Surrogate-model predictions

crystalline InGaZnO4, with Ga and Zn ordered in rows, B on Zn's site next to Sn on Ga's site / ML-predicted HSE06 / binding energy associated with B_Zn(+1) + Sn_Ga(+1) → B_Zn–Sn_Ga(+2): -0.2 eV
orthorhombic NiSi, Fe on the Ni site paired with a Ni vacancy / ML-r2SCAN / migration energy: 2.59 eV
β-Ga2O3, nearest-neighbour configuration of an extra Co atom between lattice sites and Ge on the Ga sublattice / ML-estimated HSE06 / charge-conserving binding energy for Ge_Ga(+1) + Co_i(+1) + 2 e⁻ → Ge_Ga–Co_i(0): -0.2 eV
wurtzite GaN (P63mc), one Na atom in place of a host Ga atom and the O_N substitutional defect on neighbouring sites / estimated HSE06 / binding energy for E_F pinned at the valence band's top: 0.92 eV